orthorhombic FeTe2WSe2 [Cmmm, No. 65] / ML-DFT-HSE06 / estimated band gap: 0.00 eV
BaZrO3/BaTiO3 on SrZr0.75Sn0.25O3(001) / an ML model of a dielectric-dependent hybrid with spin–orbit coupling (remark: this method failed a lab check) / hole barrier from the first layer into the second: -0.77 eV
cubic Se3Sb [Pm-3n, No. 223], (221)-oriented surface / ML-r²SCAN+rVV10 / surface energy: 0.17 J/m²
a-As21Ge8Se71 / ML-r²SCAN+rVV10 (remark: a learned potential made the glass) / Young's modulus: 13.5 GPa